# A fitted model's guesses for materials that may not exist (not first-principles results)

Task: estimate the ML-r2SCAN+rVV10 with HSE06 band edges result for the cubic GaSb(110)/trigonal SrMg$_2$As$_2$(0001) heterointerface.
Answer: valence-band offset (film minus the substrate) 0.54 eV

Q: What does ML-r2SCAN+rVV10 with HSE06 band edges give for the orthorhombic MoO$_3$(100)/tetragonal BaSe$_3$(100) heterointerface?
A: The valence-band offset (film minus the substrate) is -2.48 eV.

Q: What does ML-r2SCAN+rVV10 with HSE06 band edges give for the tetragonal CuGaSe$_2$(110)/cubic Ba$_2$MgWO$_6$(110) heterointerface?
A: The valence-band offset (film minus the substrate) is 2.83 eV.

Task: estimate the ML-r2SCAN+rVV10 with HSE06 band edges result for the cubic GaN(110)/cubic GeTe(111) heterointerface.
Answer: valence-band offset (film minus the substrate) -2.33 eV

Task: estimate the ML-r2SCAN+rVV10 with HSE06 band edges result for the monoclinic TiS$_3$(10$\bar{1}$)/cubic Ge(111) heterointerface, fit 4.
Answer: valence-band offset (film minus the substrate) -0.34 eV

Q: What does ML-r2SCAN+rVV10 with HSE06 band edges give for the tetragonal ThOTe(001)/cubic Ag$_2$O(110) heterointerface?
A: The valence-band offset (film minus the substrate) is -0.03 eV.

Q: What does ML-r2SCAN+rVV10 with HSE06 band edges give for P63/mmc K3Bi(0001) on I-42d CuAlSe2(110), fit 2?
A: The valence-band offset (film minus the substrate) is 1.88 eV.

Q: What does ML-r2SCAN+rVV10 with HSE06 band edges give for the trigonal SrMg$_2$Bi$_2$(0001)/cubic BAs(110) heterointerface?
A: The valence-band offset (film minus the substrate) is 0.76 eV.

Task: estimate the ML-r2SCAN+rVV10 with HSE06 band edges result for the tetragonal PbBrF(001)/orthorhombic Pb$_2$OClF(010) heterointerface.
Answer: valence-band offset (film minus the substrate) -0.44 eV

Task: estimate the ML-r2SCAN+rVV10 with HSE06 band edges result for the cubic C(100)/orthorhombic BaSiN$_2$(010) heterointerface.
Answer: valence-band offset (film minus the substrate) -1.49 eV

Task: estimate the ML-r2SCAN+rVV10 with HSE06 band edges result for the cubic Sc$_2$O$_3$(110)/hexagonal Ba$_4$Ta$_2$O$_9$(10$\bar{1}$0) heterointerface.
Answer: valence-band offset (film minus the substrate) -0.41 eV

Q: What does ML-r2SCAN+rVV10 with HSE06 band edges give for a Fm-3m Cs2PtCl6(110)/P2_1/c Ca3WO6(001) junction?
A: The valence-band offset (film minus the substrate) is -0.84 eV.

Q: What does ML-r2SCAN+rVV10 with HSE06 band edges give for the rhombohedral B(01$\bar{1}$2)/trigonal Mg$_4$Nb$_2$O$_9$(0001) heterointerface?
A: The valence-band offset (film minus the substrate) is 4.08 eV.

Q: What does ML-r2SCAN+rVV10 with HSE06 band edges give for P-3m1 Ge2Sb2Te5(0001) on Fm-3m CaS(100)?
A: The valence-band offset (film minus the substrate) is 0.92 eV.

Task: estimate the ML-r2SCAN+rVV10 with HSE06 band edges result for the cubic SrTiO$_3$(110)/orthorhombic CaSnO$_3$(100) heterointerface, fit 2.
Answer: valence-band offset (film minus the substrate) 0.69 eV

Q: What does ML-r2SCAN+rVV10 with HSE06 band edges give for the cubic ZnFe$_2$O$_4$(100)/rhombohedral Al$_4$C$_3$(0001) heterointerface?
A: The valence-band offset (film minus the substrate) is -1.44 eV.

Q: What does ML-r2SCAN+rVV10 with HSE06 band edges give for the cubic CsH(100)/tetragonal CuInS$_2$(110) heterointerface?
A: The valence-band offset (film minus the substrate) is -0.21 eV.

Task: estimate the ML-r2SCAN+rVV10 with HSE06 band edges result for the orthorhombic Ag$_2$SO$_4$(011)/hexagonal MoSe$_2$(0001) heterointerface, fit 2.
Answer: valence-band offset (film minus the substrate) -0.82 eV

Q: What does ML-r2SCAN+rVV10 with HSE06 band edges give for the tetragonal ZnSiAs$_2$(110)/orthorhombic Cd$_2$GeAs$_4$(001) heterointerface?
A: The valence-band offset (film minus the substrate) is -0.24 eV.

Q: What does ML-r2SCAN+rVV10 with HSE06 band edges give for the tetragonal CaWO$_4$(112)/monoclinic CaGa$_4$O$_7$(100) heterointerface?
A: The valence-band offset (film minus the substrate) is -0.74 eV.

Q: What does ML-r2SCAN+rVV10 with HSE06 band edges give for the tetragonal AlInP$_2$(100) [zincblende (110)]/hexagonal MoTe$_2$(0001) heterointerface, fit 2?
A: The valence-band offset (film minus the substrate) is -0.53 eV.

Task: estimate the ML-r2SCAN+rVV10 with HSE06 band edges result for the cubic HfO$_2$(110)/tetragonal SnO$_2$(100) heterointerface.
Answer: valence-band offset (film minus the substrate) 0.60 eV

Task: estimate the ML-r2SCAN+rVV10 with HSE06 band edges result for the monoclinic GdNbO$_4$(110)/rhombohedral RbSmSe$_2$(10$\bar{1}$4) heterointerface (remark: 4f levels left out).
Answer: valence-band offset (film minus the substrate) -2.31 eV

Q: What does ML-r2SCAN+rVV10 with HSE06 band edges give for the orthorhombic Pb$_3$O$_4$(110)/cubic Ge(111) heterointerface?
A: The valence-band offset (film minus the substrate) is -1.37 eV.

Q: What does ML-r2SCAN+rVV10 with HSE06 band edges give for the rhombohedral YOF(0001)/trigonal SiO$_2$(10$\bar{1}$1) heterointerface, fit 2?
A: The valence-band offset (film minus the substrate) is 1.39 eV.

Q: What does ML-r2SCAN+rVV10 with HSE06 band edges give for the tetragonal CoF$_2$(100)/orthorhombic Y$_3$TaO$_7$(110) heterointerface?
A: The valence-band offset (film minus the substrate) is 0.30 eV.

Task: estimate the ML-r2SCAN+rVV10 with HSE06 band edges result for the hexagonal BeO(10$\bar{1}$0)/cubic BeS(110) heterointerface.
Answer: valence-band offset (film minus the substrate) -2.26 eV

Q: What does ML-r2SCAN+rVV10 with HSE06 band edges give for the rhombohedral ZnGeO$_3$(0001)/rhombohedral NaInSe$_2$(01$\bar{1}$2) heterointerface, fit 2?
A: The valence-band offset (film minus the substrate) is -0.50 eV.

Task: estimate the ML-r2SCAN+rVV10 with HSE06 band edges result for the hexagonal GaN(11$\bar{2}$0)/Cu$_3$WTe$_4$(100) [P$\bar{4}$3m] heterointerface.
Answer: valence-band offset (film minus the substrate) -0.86 eV

Task: estimate the ML-r2SCAN+rVV10 with HSE06 band edges result for the tetragonal AlInP$_2$(100) [zincblende (110)]/trigonal BaMg$_2$As$_2$(0001) heterointerface.
Answer: valence-band offset (film minus the substrate) -0.09 eV

Q: What does ML-r2SCAN+rVV10 with HSE06 band edges give for the tetragonal CaZnF$_4$(101)/cubic GaP(110) heterointerface?
A: The valence-band offset (film minus the substrate) is -4.61 eV.

Task: estimate the ML-r2SCAN+rVV10 with HSE06 band edges result for the rhombohedral Bi$_2$Se$_3$(0001)/tetragonal AlInAs$_2$(100) [zincblende (110)] heterointerface, fit 2.
Answer: valence-band offset (film minus the substrate) -0.60 eV